C2/m Ca3V2O8(100) on P63mc CdS(11-20); ML-r2SCAN+rVV10 with HSE06 band edges; VBM of Ca3V2O8 relative to CdS -1.67 eV
amorphous La70B30 oxide; ML-r2SCAN+rVV10 (remark: a learned potential made the glass); E 75 GPa
RuCd3HfNa4O10 (No. 2), (001)-oriented surface, from the bulk band edges; ML-HSE06 hybrid DFT; ionization potential (IP) 4.71 eV
amorphous Zn47Al28In21Ga4 oxide; ML-r2SCAN+rVV10 (remark: a learned potential made the glass); per-atom formation energy -2.12 eV per atom
AlGaSb (68.75% Al)/InGaAs (6.25% In) heterojunction, coherently strained to (001)-oriented GaSb; ML-HSE06 with spin–orbit coupling (remark: this method failed a lab check); CBM of In0.0625Ga0.9375As relative to Al0.6875Ga0.3125Sb -1.22 eV
cubic BAs(110)/rhombohedral CaMgC2O6(10-14); ML-r2SCAN+rVV10 with HSE06 band edges; VBM of BAs relative to CaMgC2O6 4.12 eV
Ga6Au2La (No. 123); ML-r2SCAN meta-GGA; plasma energy ħω_p 5.61 eV
orthorhombic LiB3O5(100) on cubic GaAs(110); ML-r2SCAN+rVV10 (remark: this method failed a lab check); ideal work of separation 0.47 J/m²
SmAsSe (No. 11); ML-HSE06 hybrid DFT (remark: 4f levels left out); predicted E_g 0.00 eV
Ni in the Ta matrix (T = 550 K); ML-r2SCAN meta-GGA; Gibbs free energy of grain boundary segregation -1.31 eV
C5H6O6Te (No. 1), (-111)-oriented surface, from the bulk band edges; ML-r2SCAN+rVV10; ionization potential (IP) 6.44 eV
ordered Mg0.25Cd0.75O (No. 215), Cl-for-O substitution; ML-HSE06 hybrid DFT (remark: further charges may be stable); charge-state transition level (+/0) referenced to the VBM 1.79 eV
ML GaTe/Nb2CS2; ML-r2SCAN+rVV10; unrelaxed work of adhesion 0.27 J/m²
Mg2CaSb2 (No. 164); ML-r2SCAN and r2SCAN+rVV10; ε_∞ 9.0
amorphous Ga7S69Se24; ML-r2SCAN+rVV10 (remark: a learned potential made the glass); per-atom formation energy 0.00 eV per atom
MnIrCoGa (P4/mcc); ML-r2SCAN meta-GGA; shear modulus 92 GPa
Se-Ge-Te glass (38 at.% Ge and 21 at.% Te, balance Se); ML-r2SCAN+rVV10 (remark: a learned potential made the glass); ρ 4.74 g/cc
orthorhombic BiVO4(001)/orthorhombic Bi2GeO5(110); ML-r2SCAN+rVV10 with HSE06 band edges; VBM of BiVO4 relative to Bi2GeO5 -0.75 eV
V2Si3O9 (No. 150), (11-21)-oriented surface; ML-r2SCAN+U; surface energy per unit area 1.22 J/m²
tetragonal Ta5Si3(101) on cubic LaMg(100); ML-r2SCAN+rVV10 (remark: this method failed a lab check); ideal work of separation 2.78 J/m²
Hg2AgZr5 (No. 132); ML-r2SCAN meta-GGA; K_0 109 GPa
amorphous Ge11Se71Te18; ML-r2SCAN with HSE06's shift (remark: a learned potential made the glass; this method failed a lab check); predicted Tauc bandgap E_g 1.18 eV
Au6Cu7Ga2Ce (No. 63); ML-DFT (PBEsol); resistivity ρ at 300 K 23.6 uOhm cm
Hf4Zr2Co3Mo3 (Pna21); ML-r2SCAN meta-GGA; plasma energy ħω_p 2.19 eV
trigonal MgCl2(0001) on tetragonal CuBSe2(110); ML-r2SCAN+rVV10 (remark: this method failed a lab check); ideal work of separation 0.17 J/m²
MoV5P2 (No. 115); ML-r2SCAN meta-GGA; formation enthalpy -0.67 eV per atom
cubic TaN(100)/cubic Dy2O3(110) interface; ML-r2SCAN+rVV10 with HSE06 band edges (remark: this method failed a lab check; 4f levels left out); barrier height Φ_Bn 1.16 eV
AuLa2Ge2 (No. 12); ML-r2SCAN meta-GGA; predicted E_g 0.00 eV
GaNi2Si (No. 4), neutral Si monovacancy, Si-rich regime; ML-r2SCAN meta-GGA; formation energy E_f 0.99 eV
Ba-I, Ca in dilute solid solution; ML-r2SCAN meta-GGA; enthalpy of solution from the pure element 0.34 eV
Ga4AlSb5 (R3m), Mg on Ga's site; ML-r2SCAN+rVV10 with HSE06 band edges (remark: further charges may be stable); charge-state transition level (0/-) referenced to the VBM 0.01 eV
cubic VH2(111)/orthorhombic CaCl2(100) interface; ML-r2SCAN+rVV10 with HSE06 band edges (remark: this method failed a lab check); barrier height Φ_Bn 2.99 eV